monoclinic Ca5B4O10F2 (#15), calculated at 300 K by ML-r2SCAN → isotopically pure lattice thermal conductivity 1.36 W/(m K)
rhombohedral Pm31AsN30 (#148) by ML-r²SCAN+rVV10 → mean lattice thermal conductivity with one isotope of each element at 300 K by the Boltzmann equation in r2SCAN 4.2 W/(m K)
MgBe2O3 (P-3m1), at 300 K by ML-r2SCAN → isotopically pure lattice thermal conductivity 39 W/(m K)
rhombohedral KGaSnAs2 (#160), temperature: 300 by ML-r²SCAN+rVV10 → mean lattice thermal conductivity with one isotope of each element at 300 K by the Boltzmann equation in r2SCAN 4.6 W/(m K)
Cs4Rb2Ba3U3Se12 (P21/c), temperature: 300 by ML-r²SCAN+rVV10 → mean lattice thermal conductivity with one isotope of each element at 300 K by the Boltzmann equation in r2SCAN 0.66 W/(m K)
orthorhombic KCr(HAsO3)2 (#36), calculated at 300 K by ML-r²SCAN+U → isotopically pure lattice thermal conductivity 1.92 W/(m K)
monoclinic niobium oxydibromide (#5), calculated at 300 K by ML-r²SCAN+rVV10 → isotopically pure lattice thermal conductivity 8.3 W/(m K)
triclinic Mg6Ta3MoW2O18 (#1), calculated at 300 K by ML-r²SCAN+U → isotopically pure lattice thermal conductivity 6.3 W/(m K)
triclinic Mg8GaAgHg2Te12 (#2) by ML-r²SCAN+rVV10 → mean lattice thermal conductivity with one isotope of each element at 300 K by the Boltzmann equation in r2SCAN 0.71 W/(m K)
monoclinic GdInBr6 (#5), calculated at 300 K by ML-r²SCAN+U+rVV10 → isotopically pure lattice thermal conductivity 0.69 W/(m K)
rhombohedral Ag3FSeO3 (#161), calculated at 300 K by ML-r2SCAN → isotopically pure lattice thermal conductivity 0.57 W/(m K)
Sm2Ti2O7 (P21) by ML-r2SCAN → mean lattice thermal conductivity with one isotope of each element at 300 K by the Boltzmann equation in r2SCAN 2.66 W/(m K)
BeMo6O12 (C2) by ML-r2SCAN → mean lattice thermal conductivity with one isotope of each element at 300 K by the Boltzmann equation in r2SCAN 17.3 W/(m K)
orthorhombic La2ScYO6 (#18), calculated at 300 K by ML-r2SCAN → isotopically pure lattice thermal conductivity 2.51 W/(m K)
monoclinic GaCr5S8 (#8) by ML-r²SCAN+rVV10 → mean lattice thermal conductivity with one isotope of each element at 300 K by the Boltzmann equation in r2SCAN 4.2 W/(m K)
La3BeAlSe7 (P63), at 300 K by ML-r²SCAN+rVV10 → isotopically pure lattice thermal conductivity 1.67 W/(m K)
orthorhombic PdAs2S4 (#29), temperature: 300 by ML-r2SCAN → mean lattice thermal conductivity with one isotope of each element at 300 K by the Boltzmann equation in r2SCAN 2.52 W/(m K)
Y2FeSiO6 (P21/c), at 300 K by ML-r²SCAN+U → isotopically pure lattice thermal conductivity 5.6 W/(m K)
triclinic La3TaO7 (#2), calculated at 300 K by ML-r2SCAN → isotopically pure lattice thermal conductivity 2.84 W/(m K)
orthorhombic Sr2Ti3O8 (#65), calculated at 300 K by ML-r²SCAN+U → isotopically pure lattice thermal conductivity 3.3 W/(m K)
monoclinic KNaZnS2 (#15), calculated at 300 K by ML-r²SCAN+rVV10 → isotopically pure lattice thermal conductivity 1.30 W/(m K)
hexagonal Ba5Ru3O15Cl (#185), calculated at 300 K by ML-r2SCAN → isotopically pure lattice thermal conductivity 0.98 W/(m K)
tetragonal BaY2V2O9 (#127), calculated at 300 K by ML-r2SCAN → isotopically pure lattice thermal conductivity 2.54 W/(m K)
monoclinic ordered Li11Zr0.5Ti0.5As5 (#8), calculated at 300 K by ML-r²SCAN+rVV10 → isotopically pure lattice thermal conductivity 2.03 W/(m K)
triclinic CaSi3Ag2Te5 (#1), temperature: 300 by ML-r2SCAN → mean lattice thermal conductivity with one isotope of each element at 300 K by the Boltzmann equation in r2SCAN 0.35 W/(m K)
triclinic RaCa4MnAs4 (#2), calculated at 300 K by ML-r²SCAN+rVV10 → isotopically pure lattice thermal conductivity 1.39 W/(m K)
triclinic AlSi2SnGeAs (#2) by ML-r2SCAN → mean lattice thermal conductivity with one isotope of each element at 300 K by the Boltzmann equation in r2SCAN 26.7 W/(m K)
monoclinic Ce3BeCoS7 (#5), calculated at 300 K by ML-r2SCAN → isotopically pure lattice thermal conductivity 1.08 W/(m K)
monoclinic MnPO3 (#8), calculated at 300 K by ML-r²SCAN+rVV10 → isotopically pure lattice thermal conductivity 4.3 W/(m K)
rhombohedral Ba3UO6 (#148), calculated at 300 K by ML-r2SCAN → isotopically pure lattice thermal conductivity 3.3 W/(m K)
monoclinic AgIn3P2Te2 (#8) by ML-r²SCAN+rVV10 → mean lattice thermal conductivity with one isotope of each element at 300 K by the Boltzmann equation in r2SCAN 2.04 W/(m K)
monoclinic Na3PuO4(OH)2·2H2O (#14), calculated at 300 K by ML-r2SCAN → isotopically pure lattice thermal conductivity 1.40 W/(m K)